Estimates, from a fitted model

Columns: ML-estimated bandgap [eV]; ML-estimated high-frequency dielectric constant; ML-estimated atomic volume [Å³ per atom]; ML-estimated temperature of fusion [K]
Cs2MnCl6 (P-3m1): 2.10 3.38 29.1 728
Ba1 Co1 Cu1 Se3: 0.77 8.3 23.4 1187
La₀.₉₆Sm₀.₀₄ZnPO: 1.63 8.3 18.14 1880
Cr4 S11 Zn5: 1.66 7.9 18.12 1493
Sm2MgO4: 5.15 4.08 13.09 2257
rhombohedral Bi₂Te₁.₈₅O₀.₁₅S (R-3m): 0.32 23.0 30.4 889
FeMo3Ni0.06O8Zn0.94: 1.19 5.8 10.96 1475
Au1 Cl4 H4 Na1 O2: 2.58 3.04 16.60 449
Nb3 O14 Sb4: 3.02 5.7 13.65 1304
Ba3 Sb2 Se7: 1.42 7.6 31.0 1151
Al1 Ge3 Na1 Se8: 2.43 6.0 26.4 878
CsPd₀.₆Ge₀.₄Br₃: 1.52 5.6 33.2 721
Ba₀.₀₄Sr₀.₉₆CN₂: 4.36 3.09 16.73 1474
Eu2 Ge2 O1 Se6 Zn1: 1.98 6.1 25.3 1198
In₁.₂La₀.₈Se₃: 1.27 8.5 26.6 1315
Al₀.₁₅Ga₁.₈₅O₃: 5.08 3.52 10.43 1871
O6 S2 Si1: 6.77 2.79 13.46 594
CaRh₀.₉₄Mo₀.₀₆O₃: 0.56 8.5 11.27 1679
Cd₀.₉₉Zn₀.₀₁Te: 1.50 7.2 33.1 1306
V2FeNa3O8: 1.89 3.78 12.68 1209
Be2 O5 Se3 Sr3 Zn3: 3.27 4.28 16.77 1578
HgSe4S8 (C2/c): 2.02 6.5 25.8 526
NbPrSe4: 1.00 10.3 24.8 1517
Mg₀.₂Co₀.₈Ga₂Se₄: 2.05 6.7 23.6 1297